# Output of a DFT surrogate for known or invented materials

Q: What does ML-r2SCAN meta-GGA give for LaSc$_4$ (I4/m)?
A: The K$_0$ is 44 GPa.

Q: What does ML-r2SCAN meta-GGA give for rock salt GdTe?
A: The K$_0$ is 63 GPa.